Surrogate-model predictions

Crystal & Method & Remark & Ideal work of separation [J m⁻²] \\
\hline
R-3c InF3(01-12) on Fd-3m MgAl2O4(111) & estimated r2SCAN+rVV10 & - & 1.41 \\
Pm-3m Cu3Au(110) on Im-3m Mo(110) & estimated r2SCAN+rVV10 & - & 3.66 \\
IrO₂(100) on a NaLuS₂(10-14) substrate & estimated r2SCAN+rVV10 & this method failed a lab check: work of separation & 0.93 \\
Au(111) on a K₃Bi(0001) substrate & estimated r2SCAN+rVV10 & this method failed a lab check: work of separation & 0.96 \\
HfS₃(001) on a Cs₂PtC₂(10-10) substrate & estimated r2SCAN+rVV10 & - & 0.38 \\
La(001) coating on HfC(001) & estimated r2SCAN+rVV10 & this method has passed no lab check, and failed one on pairs that react & 1.92 \\
Fm-3m TiN(100) on I-4 BPO4(100) & estimated r2SCAN+rVV10 & this method failed a lab check: work of separation & 0.6 \\
Zr₅Si₃(10-10) on an AlInP₂(112) [zincblende (110)] substrate & estimated r2SCAN+rVV10 & this method failed a lab check: work of separation & 2.54 \\
Fd-3m LaMg2(100) on P213 CoSi(100) & estimated r2SCAN+rVV10 & - & 2.8 \\
Pd(110) on a Sc₂C(01-11) substrate & estimated r2SCAN+rVV10 & - & 3.72 \\
Bi(0001) coating on diamond-type C(001) & estimated r2SCAN+rVV10 & this method failed its lab check & 0.69 \\
Cr₃Si(100) on an ε-GaSe(0001) substrate & estimated r2SCAN+rVV10 & this method failed a lab check: work of separation & 1.31 \\
PtAl(111) on a Nb₄O₅(201) substrate & estimated r2SCAN+rVV10 & - & 2.28 \\
BaNbO₃(100) on a Te₂SO₇(010) substrate & estimated r2SCAN+rVV10 & this method failed a lab check: work of separation & 0.98 \\
Mo₂N(101) on a ZrAl₃(001) substrate & estimated r2SCAN+rVV10 & - & 4.14 \\
RbLaO₂(10-14) on a RbO(011) substrate & estimated r2SCAN+rVV10 & - & 0.28 \\
NiAs(10-10) on an AlN(11-20) substrate & estimated r2SCAN+rVV10 & this method failed a lab check: work of separation & 1 \\
KI(100) on a Ge₂As₂Te₅(0001) substrate & estimated r2SCAN+rVV10 & - & 0.24 \\
Rb₂SnCl₆(110) on a RhF₃(10-14) substrate & estimated r2SCAN+rVV10 & - & 1.17 \\
TiCoSb(100) on an AlInP₂(100) [zincblende (110)] substrate & estimated r2SCAN+rVV10 & - & 1.61 \\
W₂C(101) on a SrSi₆N₈(110) substrate & estimated r2SCAN+rVV10 & this method failed a lab check: work of separation & 3.79 \\
MnIr(110) on a ScPdSb(110) substrate & estimated r2SCAN+rVV10 & this method failed a lab check: work of separation & 3.13 \\
P-6m2 ZrTe(11-20) on P63/mmc Co(0001) & estimated r2SCAN+rVV10 & - & 2.58 \\
LaB₆(111) on a Rh₂P(111) substrate & estimated r2SCAN+rVV10 & - & 2.06 \\